(1 0 0)-oriented Al<sub>2</sub>Nb<sub>3</sub> surface in P4/mbm, No. 127 by ML-r²SCAN+rVV10 -> specific surface energy 2.75 J/m2
(1 1 0)-oriented TiAlBa<sub>2</sub>Si<sub>2</sub>O<sub>9</sub>F surface in P1, No. 1 by ML-r²SCAN -> specific surface energy 0.86 J/m2
(0001)-oriented Zn<sub>7</sub>PdO<sub>16</sub> surface in R-3, No. 148 by ML-r²SCAN -> specific surface energy 0.74 J/m2
RbInTe2 in I4/mcm, (101) surface by ML-r²SCAN -> specific surface energy 0.26 J/m2
(1 1 -1)-oriented Th<sub>2</sub>C<sub>2</sub>Bi surface in C2/c, No. 15 by ML-LDA -> specific surface energy 1.07 J/m2
Sc3SeS3 in Cc, (101) surface by ML-r²SCAN -> specific surface energy 0.59 J/m2
(1 0 4)-oriented NiFe<sub>2</sub>MnN surface in P4/mmm, No. 123 by ML-r²SCAN -> specific surface energy 1.80 J/m2
(1 1 0)-oriented AgPd<sub>6</sub>CaN surface in F-43m, No. 216 by ML-r²SCAN -> specific surface energy 1.40 J/m2